| Compound | Space group | Functional | Predicted VBM–CBM gap [eV] |
|---|---|---|---|
| MoPt4Zn2Ga | P4/mmm | ML-DFT (r2SCAN) | 0.00 |